# Estimates from a network trained on simulations

CaVAsO6 (Pccm), at 300 K / ML-r²SCAN / heat-capacity-weighted mean anharmonic linewidth relative to frequency (%): 1.94
Ag3 Ba4 Cu2 Ir2 Mg1 (No. 28) / ML-r²SCAN / visible light transmittance of a 10 nm film: 33.4 %
Ge1 I4 Li2 (No. 122) / ML-r²SCAN / cohesive energy E_c including the spin-orbit interaction: 2.41 eV atom⁻¹
Ga3Ge2As2 (Cm) / ML-r2SCANh / density ρ: 5.27 g/cc
TiNb4Mo (Imma) / ML-r²SCAN / wavelength of the dip in R(λ): 457 nm
Ir1 Mn5 Ta6 (No. 12) / ML-r²SCAN / magnetization: 0.018 T
CsK2Ni3H9 (P-1), at 300 K / ML-r²SCAN / upper cut-off frequency enclosing 50% of the integrated spectral thermal conductivity κ(ω): 41.4 1/cm
CsYPo2 (P63/mmc) / ML-r2SCAN+SOC / electronic band gap at the r2SCAN+SOC level: 0.66 eV
Ba1 Ru1 Te6 V1 (No. 5) / ML-r2SCAN+U / C66: 16.6 GPa
SiO2(001) (P41212)/CaZrO3(010) junction / ML-r2SCAN+rVV10 with HSE06 band edges / CBO (SiO2 − CaZrO3): 0.75 eV
V6BrN3Cl19 (Cm) / ML-HSE / estimated min. direct gap: 1.95 eV
Ga8 Ir2 V1 (No. 12) / ML-r²SCAN / energy gain of the FM state over the most stable alternative spin configuration: -15 meV per magnetic atom